Pt2Co3V (space group Cmmm)
functional: ML-DFT-r2SCAN
ferromagnetic stabilization energy relative to the lowest competing magnetic order: -10 meV per magnetic atom

PtAl3Zr5PmCa6 (space group Imm2)
functional: ML-DFT-r2SCAN
figure of merit ρ_0λ: 32.9 ×10⁻¹⁶ Ω m²

AlCuBaP2 (space group Cmme)
functional: ML-DFT-r2SCAN
bandgap (r2SCAN, SOC not included): 0.51 eV

Sn8Au (space group I4/mmm)
functional: ML-DFT-r2SCAN
luminous transmittance T_lum for a 10 nm thin film: 12.4 %

V2Rb2Cs2O7 (space group C2/m)
functional: ML-DFT-r2SCAN
m*_pol (electron): 14.0 m0

Pb2CO3F2 (space group Pbcn)
functional: ML-DFT-r2SCAN
estimated band gap volume deformation potential: -0.66 eV

film of AlF3(01-12) on Si2N2O(100)
functional: ML-r²SCAN+rVV10
shortest interatomic distance across the interface: 1.67 Å

PbRb2O3 (space group Pnma)
functional: ML-DFT-HSE06
refr. index: 1.82

RuLi2O4 (space group P-1)
functional: ML-DFT-r2SCAN
splitting between the top valence band and the next same-spin band: 0.029 eV

film of Ir2P(111) on PtSi(011), fit 2
functional: ML-r²SCAN+rVV10
shortest interatomic distance across the interface: 2.29 Å

TaO5P (space group C2/c)
functional: ML-DFT-r2SCAN
vibrational contribution to the free energy at 600 K: -6 meV per atom

TiSc3Si2 (space group Pmc2_1)
functional: ML-DFT-r2SCAN
imaginary part of the interband dielectric function at 1.5 eV: 21.4

Sc4Si9Sn3N20 (space group P2_12_12_1)
functional: ML-DFT-r2SCAN
largest longitudinal piezoelectric modulus d: 2.2 pC/N

LiAl2O4H (space group P-3m1)
functional: ML-DFT-r2SCAN
DOS-weighted average phonon frequency ω_av: 632 cm⁻¹

AcAgCr2O8 (space group P-3m1)
functional: ML-DFT-r2SCAN
estimated min. direct gap (incl. SOC): 2.04 eV

B2Pd (space group Cmcm)
functional: ML-DFT-r2SCAN
imaginary part of the interband dielectric function at 1.25 eV: 19.4